# Learned estimates of DFT results for known or invented materials (not simulated directly)

ML-r2SCAN meta-GGA run on orthorhombic Ti₄Pd₅Al [Pmmm, no. 47] finished: wavelength at the reflectance minimum = 424 nm
ML-r2SCAN meta-GGA run on YIrZn [Cmcm] finished: unscreened plasma energy (minimum over polarisation directions) = 3.39 eV